Surrogate-model predictions for real and hypothetical materials

| crystal | functional | remark | density [g/cm³] |
|---|---|---|---|
| amorphous SiO2-HfO2-Al2O3 (36.7 mol% HfO2 and 11.1 mol% Al2O3, balance SiO2) | ML-r²SCAN+rVV10 | a learned potential made the glass | 4.68 |
| amorphous Al0.47Si0.27Ca0.26O1.37N0.09 | ML-r²SCAN+rVV10 | a learned potential made the glass | 2.84 |